Machine-learning estimates, not calculations

diamond cubic Si in Fd-3m, Ba-on-Si substitution adjacent to a single Co interstitial by surrogate HSE06 (remark: shallow levels aren't counted) -> +1/0 level, VBM-referenced 0.66 eV
InGaZnO4 in P2/m, Ag_Zn substitutional defect directly beside W occupying one In site, an ordered alloy by estimated HSE06 -> binding energy for Ag_Zn(0) + W_In(+3) → Ag_Zn–W_In(+3) 0.15 eV
rock-salt MgO, vacancy-assisted Se on O sites (with V_O) in the +2 charge state by surrogate HSE06 -> migration barrier 2.86 eV
Sc2O3 in Ia-3, Co on interstitial sites in charge state 0, bixbyite by estimated HSE06 -> energy barrier for diffusion (excluding formation) 0.72 eV
C in Fd-3m, O in place of one C atom next to an extra, interstitial Li atom by ML-estimated HSE06 -> binding energy for all-neutral constituents 4.55 eV
Al2O3 in R-3c, Ag_Al bound to a nearest-neighbour Al vacancy with charge -5, corundum by ML-HSE06 -> kinetic barrier to long-range diffusion 2.32 eV
orthorhombic Si2N2O, Zr_Si-H_i complex by ML-predicted HSE06 -> pair binding energy at total charge -1 0.97 eV
SiC in F-43m, mobile interstitial Zr in the 0 charge state, 3C by surrogate r2SCAN -> hopping barrier for long-range diffusion 1.68 eV
zinc-blende AlAs, Ar in interstitial configuration in charge state 0 by estimated HSE06 -> migration barrier 1.19 eV
alpha-quartz SiO2 in P3221, F on the O sublattice paired with Sc at a site normally held by Si at nearest-neighbour distance by ML-HSE06 -> pair binding energy for a Fermi level at the valence band's top 1.25 eV
SiGe, ordered as zinc blende (the real alloy is random), Al on Si's site next to Zn on Ge's site by ML-HSE06 (remark: shallow levels aren't counted) -> transition level above valence band (-2/-3) 0.64 eV
Ge-I, Pt_Ge-Mn_i pair by estimated HSE06 -> binding energy (positive if they attract) (Pt_Ge(-1) + Mn_i(0) → Pt_Ge–Mn_i(-1)) 1.31 eV
monoclinic ZrO2 in P21/c, extra Li atom between lattice sites in the first coordination shell of the B_Zr substitutional defect by ML-HSE06 (remark: shallow levels aren't counted) -> depth of the -1/-2 level below the CBM 0.38 eV
bulk 2H-WSe2, Be_W-Ta_W pair by ML-HSE06 (remark: shallow levels aren't counted) -> location of ε(0/-1) above the valence band edge 0.22 eV
zinc-blende GaAs, Ca on Ga's site next to Mg on Ga's site by surrogate HSE06 -> complex binding energy, Ca_Ga(-1) + Mg_Ga(-1) + h⁺ → Ca_Ga–Mg_Ga(-1) -0.01 eV
c-BAs, Sn occupying one B site directly beside the F_i defect by ML-estimated HSE06 -> neutral-state association energy 2.61 eV